# Surrogate-model predictions (not simulated directly)

[ML-r2SCAN+rVV10] titanium disulfide/monolayer tungsten disulfide junction: work of adhesion W_adh for rigid separation = 0.3 J m-2